Formula	Space group	System	Method	Remark	Result
amorphous Ni87W9Zr4	-	-	ML-DFT (r2SCAN)	a learned potential made the glass	formation energy 0.05 eV/atom
orthorhombic LaNbZn6Ag2Pd	Pmmm, No. 47	-	ML-DFT (r2SCAN)	without LO-TO splitting	highest zone-center phonon frequency 251 cm⁻¹
LiAgP2S6	R-3c	-	ML-DFT (r2SCAN)	-	electronic permittivity by r2SCAN 5.32
triclinic ordered TiSn0.125Si1.875O6	P1, No. 1	-	ML-DFT (r2SCAN)	-	mean electron effective mass 32 electron masses
crystalline Nb3Ta on amorphous ZrO2 with 7 O/nm² between them	-	-	ML-DFT (r2SCAN)	a learned potential made the glass; this method failed a lab check	effective work function 3.88 eV
monoclinic Au3AlBi2	Pm, No. 6	(10-1) surface	an ML model of the study of adsorption in HSE06 (starting from r²SCAN's structures)	-	adsorption energy of S by HSE06 -0.64 eV
rhombohedral Sn5(PO4)6	R3, No. 146	bromine on the oxygen site (Br_O)	ML-r²SCAN with HSE06 band edges	further charges may be stable	transition level above valence band (+1/0) 3.39 eV
tetragonal ordered Ge0.75Sn0.25Te	P4/mmm, No. 123	(110) surface	an ML model of the study of adsorption in HSE06 (starting from r²SCAN's structures)	-	adsorption energy of H by HSE06 0.76 eV
Pt3In deposited on SiGe(001)	-	-	ML-r²SCAN with HSE06 band edges	this method failed a lab check	electron barrier 0.82 eV
monoclinic NbV2W3	C2/m, No. 12	-	ML-DFT (r2SCAN)	-	bulk modulus 249 GPa
crystalline ScTaN2 gate electrode on amorphous ZrO2, interfacial oxygen 4.5 nm⁻²	-	-	ML-DFT (r2SCAN)	a learned potential made the glass; this method failed a lab check	effective work function 4.06 eV
stack of two FeI2 monolayers	-	-	ML-r²SCAN+rVV10	this method failed a lab check	work of separation 0.216 J/m²
amorphous 60HfO2–32BaO–8TiO2 (mol%)	-	-	ML-r²SCAN+rVV10	a learned potential made the glass	density 7.35 g/cm³
Na8I2Te5Cl30	P-1	-	ML-hybrid DFT (HSE06)	-	estimated band gap 2.65 eV
SrZrO3/SrSnO3 heterojunction, (001) orientation, at the in-plane lattice constant of KNbO3	-	-	an ML model of a dielectric-dependent hybrid + spin-orbit coupling	this method failed a lab check	hole barrier from the first layer into the second 0.21 eV
HfB2 deposited on Si(111), with interfacial Se	-	-	ML-r²SCAN with HSE06 band edges	this method failed a lab check	electron barrier 0.37 eV
hexagonal MgNi2Ge	P63/mmc, No. 194	-	ML-DFT (r2SCAN)	-	shear modulus 62 GPa
Tl3Fe2MoF15	P212121	-	ML-r²SCAN+U	-	shear modulus 10.3 GPa
triclinic PmScSiO5	P-1, No. 2	-	ML-r²SCAN+rVV10	4f levels left out	estimated band gap 5.09 eV
monoclinic SrSiP	P21/c, No. 14	germanium on the phosphorus site (Ge_P)	ML-r²SCAN with HSE06 band edges	further charges may be stable	transition level above valence band (+1/0) 0.14 eV
monoclinic Li2MgCrRe2B6N12	Cm, No. 8	-	ML-DFT (r2SCAN)	-	bulk modulus 213 GPa
BiGeBO5	P31	Ge on Bi's site	ML-hybrid DFT (HSE06)	further charges may be stable	transition level above valence band (+1/0) 2.26 eV
triclinic CdSnF4	P-1, No. 2	(1-11) surface, from the bulk band edges	ML-r²SCAN+U	-	ionization potential 6.38 eV
orthorhombic Mo3Ni3Ga2	Pmm2, No. 25	-	ML-DFT (r2SCAN)	-	plasma frequency 3.23 eV
monolayer GeSe on Mo(111)	-	-	ML-r²SCAN+rVV10	-	unrelaxed work of separation 4.47 J/m²
CuAu(101)/HfSi(111)	-	-	ML-r²SCAN+rVV10	this method failed a lab check	work of separation 2.75 J/m²
monoclinic ThN2	C2/m, No. 12	-	ML-DFT (r2SCAN)	-	electronic permittivity 8.4
orthorhombic BrSbS	Pnma, No. 62	neutral antimony monovacancy (V_Sb), at the Sb-rich extreme	ML-DFT (r2SCAN)	-	formation energy 2.76 eV
Ti2TeWO10	P42nm	-	ML-r²SCAN+rVV10	-	mean electron effective mass 1.08 electron masses
YCu2 deposited on InGaAs2(001)	-	-	ML-DFT (r2SCAN)	-	interface energy -0.98 J/m²
rhombohedral LiPb(11-20) deposited on tetragonal CaO2(001)	-	-	ML-r²SCAN+rVV10	this method failed a lab check	work of separation 3.65 J/m²
amorphous 75SnO2–17.5In2O3–7.5Ga2O3 (mol%)	-	-	ML-r²SCAN+rVV10	a learned potential made the glass	Young's modulus 123 GPa